Y2Ru3Bi in P63/mmc / ML-DFT-r2SCAN / cohesive energy 5.19 eV/atom
CrNbN₂ in P3m1, no. 156 / ML-DFT-r2SCAN / cohesive energy 5.81 eV/atom
Ba₂Pb₃O₈ in C2/m, no. 12 / ML-DFT-r2SCAN / cohesive energy 4.36 eV/atom
CaLa₂MgN in P4/mmm, no. 123 / ML-r²SCAN+rVV10 / cohesive energy 4.16 eV/atom